- InLiF4 (I4/mcm): ML-PBEsol+U highest infrared-active longitudinal optical mode frequency 595 cm-1
- LaMg2In (P4/mmm): ML-r2SCAN meta-GGA position of the reflectivity dip 614 nm